Estimates, from a fitted model

# ML-estimated formation enthalpy [eV/at.]; ML-estimated indentation hardness [GPa]; ML-estimated thermal conductivity [W/(m K)]; ML-estimated Debye characteristic temperature [K]; ML-estimated mean atomic volume [Å³]
Lu2HfIn6S14 = -1.20, 3.02, 0.9, 262, 21.9
TlTe3 = -0.12, 0.63, 2.1, 129, 32.9
HfIAs = -1.02, 2.59, 3.1, 169, 29.0
MoWS6 = -0.57, 2.68, 5.5, 221, 22.1
CeSi3 = -0.54, 4.53, 18, 413, 18.33
Sr4Co3F14 = -3.40, 2.63, 2.2, 383, 14.04
Fe3Sn4 = -0.02, 4.65, 5.5, 300, 17.93
Si0.0475Ge0.9025Se = -0.28, 1.51, 1.3, 215, 23.6
CaGa12Te19 = -0.59, 2.72, 1.3, 188, 31.3
TbBrO = -3.27, 2.82, 3.1, 239, 20.0
ScI3 (scandium iodide) = -1.40, 1.03, 1.2, 134, 38.3
Rb2NbFeCo4O9 = -1.80, 5.4, 2.1, 344, 14.22
SmMn (Pm-3m) = -0.03, 1.66, 6.2, 212, 23.4
ClSi = -0.80, 1.64, 3.8, 232, 25.7
Sr3N2 = -0.70, 3.45, 2.4, 292, 22.8
Zr5P3 = -1.34, 9.8, 6.0, 358, 18.44
K3Al2 = 0.03, 0.82, 19, 168, 44.2
CrZn = -0.05, 2.62, 27, 387, 13.88
Si2AuOF9 = -2.66, 3.46, 1.8, 226, 14.00
BrH4Al(SO4)2 = -1.57, 2.18, 1.9, 359, 12.10
CrInAs2 = -0.24, 3.78, 4.8, 245, 20.6
GeRu2O6 = -1.33, 15.5, 15, 583, 10.17
Gd3O7Ta (Cmcm) = -3.66, 8.4, 1.2, 415, 13.64
Si3N2O2 = -1.99, 18.6, 26, 746, 12.15
LiBr0.9I0.1 = -1.76, 0.275, 1.1, 244, 21.9
Zr0.95Bi0.05O1.9091 = -3.71, 10.3, 4.9, 528, 11.65
MgPd5 = -0.29, 2.24, 52, 296, 15.19
AlNi2Sn (Fm-3m) = -0.42, 3.71, 36, 308, 13.55
O5Ge = -0.70, 3.12, 4.1, 291, 14.94
TlCl3 (thallium(III) chloride) = -0.82, 0.464, 0.77, 123, 28.7
SrHf2GeSO10 = -2.82, 6.6, 2.0, 386, 13.56
ErZn2 = -0.44, 3.17, 22, 275, 19.73